Estimated by a model fitted to DFT

| compound | symmetry | case | method | result |
|---|---|---|---|---|
| 3C-SiC | F-43m | N on C's site next to Pd on C's site | surrogate hybrid DFT (HSE06) | association energy (N_C^{+} + Pd_C^{+} → (N_C–Pd_C)^{2+}, energy released on pairing) -0.24 eV |
| HfZrO4 | Pc | S on O's site next to Sc on Hf's site, an ordered alloy | surrogate hybrid DFT (HSE06) | association energy (S_O^{4+} + Sc_Hf^{-} → (S_O–Sc_Hf)^{3+}, energy released on pairing) 1.39 eV |
| cubic diamond (C) | - | nearest-neighbor B_C–H_i pair | ML-estimated hybrid DFT (HSE06) | association energy (Fermi energy at the valence band edge, energy released on pairing) 2.07 eV |
| wurtzite AlN | - | nearest-neighbor Co_i–Cr_i pair | surrogate hybrid DFT (HSE06) | association energy (Co_i^{+} + Cr_i^{0} → (Co_i–Cr_i)^{+}, energy released on pairing) 0.8 eV |
| alpha-quartz SiO2 | - | nearest-neighbor F_O–Zn_Si pair | ML-hybrid DFT (HSE06) | association energy (F_O^{+} + Zn_Si^{0} → (F_O–Zn_Si)^{+}, energy released on pairing) 1.64 eV |
| α-Al2O3 | - | nearest-neighbor F_O–Li_Al pair | ML-predicted hybrid DFT (HSE06) | association energy (F_O^{+} + Li_Al^{-} → (F_O–Li_Al)^{0}, energy released on pairing) 1.18 eV |
| α-SnO | P4/nmm | Ti on Sn's site next to a vacancy of Sn | estimated hybrid DFT (HSE06) | association energy (Ti_Sn^{0} + V_Sn^{2-} + h⁺ → (Ti_Sn–V_Sn)^{-}, energy released on pairing) 0.21 eV |
| diamond cubic Si | Fd-3m | Sb on Si's site next to Zn on Si's site | ML-predicted hybrid DFT (HSE06) | association energy (Sb_Si^{+} + Zn_Si^{-} → (Sb_Si–Zn_Si)^{0}, energy released on pairing) 0.87 eV |
| rutile SnO2 | - | nearest-neighbor N_O–Be_i pair | ML-estimated hybrid DFT (HSE06) | association energy (Fermi energy at the valence band edge, energy released on pairing) -2.36 eV |
| diamond-cubic Ge | Fd-3m | nearest-neighbor Ga_Ge–N_i pair | ML-predicted hybrid DFT (HSE06) | association energy (Ga_Ge^{-} + N_i^{+} → (Ga_Ge–N_i)^{0}, energy released on pairing) 0.75 eV |
| 2H-MoS2 | P63/mmc | nearest-neighbor Cu_i–N_i pair | ML-predicted hybrid DFT (HSE06) | association energy (neutral defects, energy released on pairing) 1.43 eV |
| monoclinic HfO2 | - | nearest-neighbor La_Hf–Cr_i pair | ML-estimated hybrid DFT (HSE06) | association energy (La_Hf^{-} + Cr_i^{2-} → (La_Hf–Cr_i)^{3-}, energy released on pairing) -0.05 eV |
| rutile TiO2 | - | nearest-neighbor Lu_Ti–V_Ti pair | ML-predicted hybrid DFT (HSE06) | association energy (neutral defects, energy released on pairing) 0.06 eV |
| hexagonal GaN | - | nearest-neighbor S_N–Li_i pair | estimated hybrid DFT (HSE06) | association energy (neutral defects, energy released on pairing) -0.42 eV |
| zinc-blende SiGe | F-43m | B on Ge's site next to I on Ge's site, an ordered alloy | ML-estimated hybrid DFT (HSE06) | association energy (B_Ge^{-} + I_Ge^{2+} → (B_Ge–I_Ge)^{+}, energy released on pairing) 0.58 eV |
| ZnGaInO4 | P2/m | nearest-neighbor Y_Ga–V_Ga pair, an ordered alloy | ML-predicted hybrid DFT (HSE06) | association energy (Fermi energy at mid-gap, energy released on pairing) 0.7 eV |
| BN | F-43m | nearest-neighbor Nb_B–N_i pair | ML-estimated hybrid DFT (HSE06) | association energy (Fermi energy at the valence band edge, energy released on pairing) -0.86 eV |
| periclase (MgO) | - | nearest-neighbor V_Mg–V_Mg pair | ML-hybrid DFT (HSE06) | association energy (Fermi energy at the valence band edge, energy released on pairing) 1.05 eV |
| zinc-blende GaAs | F-43m | nearest-neighbor Cl_As–Zr_Ga pair | estimated hybrid DFT (HSE06) | association energy (Cl_As^{0} + Zr_Ga^{+} + 2 e⁻ → (Cl_As–Zr_Ga)^{-}, energy released on pairing) 0.71 eV |
| monoclinic ZrO2 | - | barium substituting for zirconium next to a vanadium interstitial | ML-estimated hybrid DFT (HSE06) | association energy (neutral defects, energy released on pairing) 5.31 eV |
| beta-Ga2O3 | C2/m | nearest-neighbor La_Ga–V_Ga pair | estimated hybrid DFT (HSE06) | association energy (La_Ga^{0} + V_Ga^{3-} → (La_Ga–V_Ga)^{3-}, energy released on pairing) 0.66 eV |
| cuprite (Cu2O) | - | nearest-neighbor Be_i–Na_i pair | ML-predicted hybrid DFT (HSE06) | association energy (Be_i^{+} + Na_i^{+} → (Be_i–Na_i)^{2+}, energy released on pairing) -0.52 eV |